formula  symmetry  system  theory  remark  E(0/1+) - E<sub>VBM</sub> [eV]
cubic InB<sub>3</sub>P<sub>4</sub>  #215  P<sub>B</sub> defect  ML-r2SCAN with HSE06 band edges  further charges may be stable  1.19
SrZr4N6  Cmcm  Si on Zr's site  ML-r2SCAN with HSE06 band edges  further charges may be stable  0.24
triclinic Ru<sub>3</sub>Al<sub>2</sub>Si<sub>3</sub>  #2  Hf<sub>Al</sub> defect  ML-r2SCAN with HSE06 band edges  further charges may be stable  0.51
orthorhombic Ge<sub>2</sub>As<sub>4</sub>S<sub>9</sub>  #72  Ga<sub>Ge</sub> defect  ML-r2SCAN+rVV10 with HSE06 band edges  further charges may be stable  0.37